Machine-learning estimates, not calculations

estimated HSE run on alpha-Al2O3 (space group R-3c), As on Al's site next to Mg on Al's site (remark: shallow levels aren't counted) finished: charge-state transition level (+1/-1) referenced to the VBM = 4.3 eV